ML estimates (not first-principles results).

compound; space group; case; functional; remark; result
Tl2CaTe2; R-3m, No. 166; Te-site vacancy (V_Te), in the growth environment that most promotes this defect; ML-r2SCAN+rVV10 with HSE06 band edges; further charges may be stable; formation energy with the Fermi level at midgap 2.0 eV
P63/mmc Er(10-11) on P63mc ZnO(0001)A; -; -; ML-r2SCAN+rVV10 with HSE06 band edges; "this method failed a lab check; 4f levels left out"; electron barrier height 0.1 eV
V5Si3/β-Ga2O3 (-201) interface; -; -; ML-r2SCAN with HSE06 band edges; this method failed a lab check; electron barrier height -0.1 eV
Al (110)/1L PtSe2 junction; -; -; ML-r2SCAN+rVV10; -; unrelaxed work of separation W_sep 0.8 J/m^2
CdAl2TeS3; P1, No. 1; -; ML-DFT-r2SCAN; -; electron effective mass m* 0.3 m₀
GeVO4; Imm2, No. 44; -; ML-DFT-HSE06; -; electron effective mass m* 3 m₀
amorphous Sb16Se66Si18; -; -; ML-r2SCAN+rVV10; a learned potential made the glass; Young's modulus E 15 GPa
In (001)/1L GeS junction; -; -; ML-r2SCAN+rVV10; -; unrelaxed work of separation W_sep 0.5 J/m^2
Zr6AlCo8Sn3; Cmmm, No. 65; -; ML-DFT-r2SCAN; -; bulk modulus K 143 GPa
Ru (0001)/β-YF3-structured YF3 (010) stack; -; -; ML-r2SCAN+rVV10; this method failed a lab check; ideal work of separation (W_sep) 0.5 J/m^2
Ca2Ni4GeP3; P-4m2, No. 115; Ni and Ge on each other's sites, charge: 0; ML-DFT-r2SCAN; -; energy required to interchange two atoms on nearby lattice sites 0.8 eV
HfZrSn2O6; R-3m; -; ML-r2SCAN+rVV10; -; predicted band gap 2.3 eV
Fe–La–B metallic glass (78 at.% Fe, 10 at.% La and 12 at.% B); -; -; ML-DFT-r2SCAN; "a learned potential made the glass; the modulus is about 15% above a fully relaxed glass's"; Young's modulus E 104 GPa
IrSn on amorphous ZrO2; -; -; ML-DFT-r2SCAN; a learned potential made the glass; unrelaxed work of separation 0.6 J/m^2
KNaPrTaO5; P4/nmm, No. 129; -; ML-DFT-HSE06; 4f levels left out; predicted band gap 5.1 eV
SrZr0.75Ti0.25O3/PbHf0.25Ti0.75O3 (substrate: SrZr0.5Hf0.5O3(001)); -; -; an ML model of a dielectric-dependent hybrid+SOC; this method failed a lab check; VBM of SrZr0.75Ti0.25O3 relative to PbHf0.25Ti0.75O3 -1.2 eV